Within ML-r²SCAN, quasi-harmonic to first order, hexagonal Mg₁₄CrCu (P-6m2) is found to have an average linear CTE at 300 K (r2SCAN) of 20.4 ppm/K.
orthorhombic Y₅CoAg₂ (Pbam) was studied in ML-r²SCAN, quasi-harmonic to first order, where its average linear CTE at 300 K (r2SCAN) equals 11.4 ppm/K.
monoclinic Y₄AgTeSe₂ (P2/m) was studied in ML-r²SCAN+rVV10, quasi-harmonic to first order, where its average linear CTE at 300 K (r2SCAN) equals 11.6 ppm/K.
orthorhombic Sr₂PN₃ (Cmce) was studied in ML-r2SCAN, where its mean linear CTE at 300 K equals 9.8 ppm/K.
tetragonal LaCoAs₂ (P4/mmm) was studied in ML-r²SCAN, quasi-harmonic to first order, where its average linear CTE at 300 K (r2SCAN) equals 14.5 ppm/K.
Within ML-r²SCAN+rVV10, rhombohedral P₂Te₂Se (R-3m) is found to have a mean linear CTE at 300 K of 20.5 ppm/K.
Within ML-r2SCAN, hexagonal Ag₂Sb (P-62m) is found to have a mean linear CTE at 300 K of 24.0 ppm/K.
Within ML-r2SCAN, tetragonal BaAg₂O₂ (I4₁/amd) is found to have a mean linear CTE at 300 K of 12.8 ppm/K.
Within ML-r²SCAN, quasi-harmonic to first order, WAl (F222) is found to have an average linear CTE at 300 K (r2SCAN) of 6.5 ppm/K.
orthorhombic Ba₂Hf₆NiSe₄ (Cmmm) was studied in ML-r²SCAN, quasi-harmonic to first order, where its average linear CTE at 300 K (r2SCAN) equals 10.3 ppm/K.
orthorhombic Mg₅ScB₃S₆O₂₉ (Ibam) was studied in ML-r²SCAN, quasi-harmonic to first order, where its average linear CTE at 300 K (r2SCAN) equals 7.4 ppm/K.
Within ML-r2SCAN, orthorhombic Mg₃Co₂P₂ (Cmcm) is found to have a mean linear CTE at 300 K of 14.4 ppm/K.
rhombohedral Hf₇Ta₄Ga₂C₉ (R-3m) was studied in ML-r2SCAN, where its mean linear CTE at 300 K equals 5.9 ppm/K.
monoclinic Y₄Ga₅Ge₂ (P2/m) was studied in ML-r²SCAN, quasi-harmonic to first order, where its average linear CTE at 300 K (r2SCAN) equals 13.6 ppm/K.
tetragonal YScSb (P4/nmm) was studied in ML-r2SCAN, where its mean linear CTE at 300 K equals 10.7 ppm/K.
monoclinic TmMnO₄ (P2/c) was studied in ML-r²SCAN+U, where its mean linear CTE at 300 K equals 7.8 ppm/K.
Within ML-r²SCAN, quasi-harmonic to first order, rhombohedral Ba₈Ca₇Mg₉CuRh₃ (R-3m) is found to have an average linear CTE at 300 K (r2SCAN) of 18.5 ppm/K.
Within ML-r²SCAN, quasi-harmonic to first order, TiTaCrGa (F-43m) is found to have an average linear CTE at 300 K (r2SCAN) of 7.8 ppm/K.
Within ML-r²SCAN+rVV10, quasi-harmonic to first order, CeScS3 (Pnma) is found to have an average linear CTE at 300 K (r2SCAN) of 10.2 ppm/K.
Within ML-r2SCAN, monoclinic BaSn₂O₅ (C2/m) is found to have a mean linear CTE at 300 K of 8.0 ppm/K.
Within ML-r²SCAN, quasi-harmonic to first order, cubic ordered Cu₄Te₀.₅S₂.₅ (F-43m) is found to have an average linear CTE at 300 K (r2SCAN) of 13.3 ppm/K.
Co3Se2S4 (P2/c) was studied in ML-r2SCAN, where its mean linear CTE at 300 K equals 11.1 ppm/K.
Within ML-r²SCAN, quasi-harmonic to first order, CoCu3 (Pm-3m) is found to have an average linear CTE at 300 K (r2SCAN) of 13.9 ppm/K.
MoNBr2 (Ama2) was studied in ML-r2SCAN, where its mean linear CTE at 300 K equals 19.1 ppm/K.
SrRh2Sn (P63/mmc) was studied in ML-r2SCAN, where its mean linear CTE at 300 K equals 12.1 ppm/K.
Within ML-r²SCAN, quasi-harmonic to first order, orthorhombic Sr₃AlGe₃RhO₉ (Pnma) is found to have an average linear CTE at 300 K (r2SCAN) of 9.3 ppm/K.
Within ML-r²SCAN+rVV10, quasi-harmonic to first order, CuGeAsS (Pca21) is found to have an average linear CTE at 300 K (r2SCAN) of 9.3 ppm/K.
Within ML-r²SCAN, quasi-harmonic to first order, orthorhombic Mg₈MoO₄(SO₄)₇ (Cmm2) is found to have an average linear CTE at 300 K (r2SCAN) of 15.0 ppm/K.
Within ML-r²SCAN, quasi-harmonic to first order, Na2LiCa2NbO6 (P21) is found to have an average linear CTE at 300 K (r2SCAN) of 17.7 ppm/K.
rhombohedral elemental boron (B) (R-3m) was studied in ML-r2SCAN, where its mean linear CTE at 300 K equals 3.2 ppm/K.
RbLiNpS3 (Cmcm) was studied in ML-r²SCAN+rVV10, quasi-harmonic to first order, where its average linear CTE at 300 K (r2SCAN) equals 18.7 ppm/K.
Al6Zn2Ga3Ir (Pnnm) was studied in ML-r²SCAN, quasi-harmonic to first order, where its average linear CTE at 300 K (r2SCAN) equals 15.2 ppm/K.